README: all listed values are machine-learned estimates of what the stated method would give and should not be cited as calculations or measurements. Some random noise has been added.

For a vacancy whose nearest neighbours include one Te in Si after capturing interstitial Mo, the neutral-interstitial binding energy expected from ML-HSE06 is about 2.9 eV.
The ML-HSE06 functional places the defect-defect binding energy for the Zn_Ge substitutional defect and the Li-on-Ge substitution on neighbouring sites in SiGe (F-43m) (remark: all defects neutral) at 0.9 eV.
The binding energy of the added interstitial that ML-HSE06 assigns to the complex formed when an interstitial Na atom joins a vacancy whose nearest neighbours include one Al in germanium (remark: all defects neutral) is 1.2 eV.
For the complex formed when one Mo atom in an interstitial position joins a vacancy whose nearest neighbours include four Si in germanium, the ML-HSE06 interstitial trapping energy (energy before capture minus energy after, neutral charge states throughout) is 3.79 eV.
The table lists the ML-HSE06 pair stabilization energy (energy saved by combining two neutral defects into a neutral complex) for Si containing Cd substituting for Si and an empty Si lattice site as nearest neighbours as 2.9 eV.
For a system consisting of a vacancy decorated with one C and three Sn on adjacent substitutional sites in Ge, the ML-HSE06 total complex binding energy (summed formation energies of the neutral constituents minus that of the neutral cluster) is 2.0 eV.
System: the defect in germanium made by adding a single C interstitial to the Sn2V cluster (remark: all defects neutral); functional: ML-HSE06; incremental interstitial binding energy: 4.2 eV.
The short answer is that the ML-HSE06 binding energy (separated minus paired, all defects neutral) for the Re-on-Ge substitution and the Sb-on-Si substitution in adjacent positions in the SiGe, ordered as zinc blende (the real alloy is random) lattice is 1.2 eV.
